Learned estimates of DFT results for known or invented materials (not simulated directly)

ML-r²SCAN run on Sc6Te5S in C2/m, No. 12 finished: shear modulus = 37.7 GPa
ML-r2SCAN+U run on Rb2KCoF6 in P21/m, at 300 K finished: lattice thermal conductivity without isotope scattering = 0.82 W/mK
ML-RPBE run on Bi5Rh2O12 in P42/nnm, (113) surface finished: ΔE_H (RPBE) = -1.35 eV
ML-r²SCAN run on Bi8MgSi7Cl28 in P1 finished: estimated energy gap = 1.62 eV